Learned estimates of DFT results for known or invented materials (not simulated directly)

With ML-HSE06+SOC, we obtain for Al0.125Ga0.875As0.25P0.75/In0.25Al0.5Ga0.25P on Al0.5Ga0.5P(001) (remark: this method failed a lab check) a band offset VBM(first layer) − VBM(second layer) of 0.31 eV.
Calculations on a Hg$_{0.3125}$Zn$_{0.1875}$Mg$_{0.5}$S$_{0.4375}$Se$_{0.3125}$Te$_{0.25}$/InP heterostructure on InP(001) with ML-HSE06+SOC (remark: this method failed a lab check) yield a band offset VBM(first layer) − VBM(second layer) of -0.22 eV.
Calculations on an In$_{0.8125}$Ga$_{0.1875}$As/In$_{0.3125}$Al$_{0.1875}$Ga$_{0.5}$As heterostructure on InP(001) with ML-HSE06+SOC (remark: this method failed a lab check) yield a band offset VBM(first layer) − VBM(second layer) of 0.12 eV.
Calculations on InAs0.8125Sb0.1875/In0.1875Al0.8125As0.25Sb0.75 on CdSe(001) with ML-HSE06+SOC (remark: this method failed a lab check) yield a band offset VBM(first layer) − VBM(second layer) of 0.04 eV.
With ML-HSE06+SOC, we obtain for a CdS/Al$_{0.25}$Ga$_{0.75}$As heterostructure on Si(001) (remark: this method failed a lab check) a band offset VBM(first layer) − VBM(second layer) of -1.27 eV.
With ML-HSE06+SOC, we obtain for a Hg$_{0.125}$Zn$_{0.4375}$Cd$_{0.4375}$S$_{0.4375}$Te$_{0.5625}$/Cd$_{0.375}$Mg$_{0.625}$Se heterostructure on GaSb(110) (remark: this method failed a lab check) a band offset VBM(first layer) − VBM(second layer) of 0.96 eV.
Calculations on an AlAs/In$_{0.1875}$Al$_{0.8125}$P heterostructure on In$_{0.125}$Ga$_{0.875}$As(001) with ML-HSE06+SOC (remark: this method failed a lab check) yield a band offset VBM(first layer) − VBM(second layer) of 0.25 eV.
With ML-HSE06+SOC, we obtain for Zn0.5Cd0.5S/In0.5625Al0.4375As on Si0.875Ge0.125(001) (remark: this method failed a lab check) a band offset VBM(first layer) − VBM(second layer) of -1.48 eV.
Calculations on an InAs$_{0.9375}$Sb$_{0.0625}$/InAs$_{0.625}$P$_{0.375}$ heterostructure on AlAs$_{0.55}$Sb$_{0.45}$(001) with ML-HSE06+SOC (remark: this method failed a lab check) yield a band offset VBM(first layer) − VBM(second layer) of 0.29 eV.
With ML-HSE06+SOC, we obtain for an Al$_{0.75}$Ga$_{0.25}$As/Ge heterostructure on InP(001) (remark: this method failed a lab check) a band offset VBM(first layer) − VBM(second layer) of -0.96 eV.
With ML-HSE06+SOC, we obtain for In0.0625Al0.9375P/Al0.625Ga0.375As0.6875P0.3125 on AlP(001) (remark: this method failed a lab check) a band offset VBM(first layer) − VBM(second layer) of -0.69 eV.
With ML-HSE06+SOC, we obtain for an In$_{0.375}$Ga$_{0.625}$Sb/AlAs heterostructure on InP(001) (remark: this method failed a lab check) a band offset VBM(first layer) − VBM(second layer) of 1.42 eV.
With ML-HSE06+SOC, we obtain for an In$_{0.9375}$Al$_{0.0625}$Sb/CdTe heterostructure on InSb(110) (remark: this method failed a lab check) a band offset VBM(first layer) − VBM(second layer) of 0.70 eV.
Calculations on an Al$_{0.75}$Ga$_{0.25}$As/In$_{0.125}$Al$_{0.125}$Ga$_{0.75}$As$_{0.8125}$Sb$_{0.1875}$ heterostructure on GaAs(001) with ML-HSE06+SOC (remark: this method failed a lab check) yield a band offset VBM(first layer) − VBM(second layer) of -0.73 eV.
With ML-HSE06+SOC, we obtain for an AlAs$_{0.5}$Sb$_{0.5}$/In$_{0.25}$Al$_{0.75}$As$_{0.875}$Sb$_{0.125}$ heterostructure on InAs$_{0.25}$P$_{0.75}$(001) (remark: this method failed a lab check) a band offset VBM(first layer) − VBM(second layer) of 0.11 eV.
Calculations on In0.6875Ga0.3125As/Si0.09375Ge0.90625 on Sn0.5Ge0.5(001) with ML-HSE06+SOC (remark: this method failed a lab check) yield a band offset VBM(first layer) − VBM(second layer) of -0.59 eV.